Surrogate-model predictions

compound, method, remark, result
F-43m YNiSb(110) on P-4m2 AlGaAs2(100) [zincblende (110)], ML-predicted r2SCAN+rVV10, -, work of separation per unit area 1.46 J m-2
I4/mmm Li2CN2(101) on P21/c HfO2(10-1), ML-predicted r2SCAN+rVV10, -, work of separation per unit area 1.09 J m-2
cubic Ca(111) deposited on cubic DyH₂(110), ML-predicted r2SCAN+rVV10, -, work of separation per unit area 1.02 J m-2
Al(111) on Si-ended CoSi(111) (FeSi structure), ML-predicted r2SCAN+rVV10, "this method has passed no lab check, and failed one on pairs that react", interface separation energy 3.08 J m-2
hexagonal Ru(10-10) deposited on hexagonal LaSeF(10-10), ML-predicted r2SCAN+rVV10, this method failed a lab check: work of separation, work of separation per unit area 0.83 J m-2
P-4m2 Ga2AsP(100) [zincblende (110)] on Fm-3m K2Te(110), ML-predicted r2SCAN+rVV10, -, work of separation per unit area 0.61 J m-2
cuprite Cu₂O(110) deposited on cubic Mg₃NF₃(100), ML-predicted r2SCAN+rVV10, -, work of separation per unit area 1.72 J m-2
cubic ScAl₃(100) deposited on hexagonal MoN(10-10), ML-predicted r2SCAN+rVV10, -, work of separation per unit area 3.43 J m-2
hexagonal ScTe(10-10) deposited on fluorite ThO₂(111), ML-predicted r2SCAN+rVV10, this method failed a lab check: work of separation, work of separation per unit area 0.58 J m-2
Cu(001) coating on rock salt-type HfN(110), ML-predicted r2SCAN+rVV10, "this method has passed no lab check, and failed one on pairs that react", interface separation energy 3.02 J m-2
L12 ThRh₃(111) deposited on trigonal PtSe₂(0001), ML-predicted r2SCAN+rVV10, -, work of separation per unit area 1.85 J m-2
NiAl(110) on MoN(10−10) (δ-MoN structure), ML-predicted r2SCAN+rVV10, "this method has passed no lab check, and failed one on pairs that react", interface separation energy 2.24 J m-2
bcc Na(100) deposited on rutile IrO₂(100), ML-predicted r2SCAN+rVV10, -, work of separation per unit area 2.71 J m-2
L12 VRh₃(100) deposited on monoclinic SrAl₄O₇(110), ML-predicted r2SCAN+rVV10, this method failed a lab check: work of separation, work of separation per unit area 2.13 J m-2
cubic Ir(100) deposited on rhombohedral La₄Ti₃O₁₂(01-12), ML-predicted r2SCAN+rVV10, this method failed a lab check: work of separation, work of separation per unit area 1.42 J m-2
tetragonal NbP(101) deposited on hexagonal Mo₂GaC(10-10), ML-predicted r2SCAN+rVV10, -, work of separation per unit area 2.46 J m-2
tetragonal TaO₂(100) deposited on hexagonal InGaO₃(0001), ML-predicted r2SCAN+rVV10, this method failed a lab check: work of separation, work of separation per unit area 1.99 J m-2
B2 VTc(110) deposited on orthorhombic K₂PtS₂(001), ML-predicted r2SCAN+rVV10, this method failed a lab check: work of separation, work of separation per unit area 0.48 J m-2
monoclinic HfO₂(11-1) deposited on rock-salt LuN(100), ML-predicted r2SCAN+rVV10, -, work of separation per unit area 1.29 J m-2
Tl(0001) coating on β-NaFeO2-type LiGaO₂(100), ML-predicted r2SCAN+rVV10, this method failed a lab check: a work of adhesion's change between two substrates, interface separation energy 0.95 J m-2
Im-3m Ta(100) on P4/mmm FeNi(101), ML-predicted r2SCAN+rVV10, -, work of separation per unit area 4.08 J m-2
I4/mmm Ba3In2O6(001) on P42/mnm GeO2(110), ML-predicted r2SCAN+rVV10, -, work of separation per unit area 0.67 J m-2
fcc Th(100) deposited on cubic Ge(100), ML-predicted r2SCAN+rVV10, this method failed a lab check: work of separation, work of separation per unit area 2.68 J m-2
P63mc MoN(10-10) on Pm-3m Mg3NF3(100), ML-predicted r2SCAN+rVV10, this method failed a lab check: work of separation, work of separation per unit area 1.8 J m-2
hexagonal MoS₂(0001) deposited on cubic Xe(111), ML-predicted r2SCAN+rVV10, -, work of separation per unit area 0.16 J m-2
P63/mmc Ti(10-11) on I-4 BAsO4(100), ML-predicted r2SCAN+rVV10, this method failed a lab check: work of separation, work of separation per unit area 4.99 J m-2
orthorhombic YGe(010) deposited on orthorhombic ZrGe₂(021), ML-predicted r2SCAN+rVV10, -, work of separation per unit area 2.04 J m-2
cubic VH₂(110) deposited on trigonal GeO₂(10-10), ML-predicted r2SCAN+rVV10, this method failed a lab check: work of separation, work of separation per unit area 2.7 J m-2
tetragonal TiSb₂(112) deposited on monoclinic Pt₃Si(11-1), ML-predicted r2SCAN+rVV10, -, work of separation per unit area 2.6 J m-2
cubic LaCd(110) deposited on β′-TaRu(101), ML-predicted r2SCAN+rVV10, -, work of separation per unit area 2.92 J m-2
hexagonal SrAg₅(0001) deposited on B2 PrMg(110), ML-predicted r2SCAN+rVV10, -, work of separation per unit area 1.84 J m-2
trigonal Zr₅Te₆(10-10) deposited on Heusler Co₂MnGe(111), ML-predicted r2SCAN+rVV10, -, work of separation per unit area 2.71 J m-2